Within ML-r2SCAN+rVV10 on a learned potential's paths, beryllium hopping between interstitial positions in Be₃MgTe₄ [P4̄3m, cubic] (ion charge: 2, path: the easiest) is found to have an activation energy for migration of 0.5 eV.
Within ML-r2SCAN on a learned potential's paths, Ba migration by the vacancy mechanism in Ba3PtAu2 [Pnma] (path: the easiest) is found to have an activation energy for migration of 0.7 eV.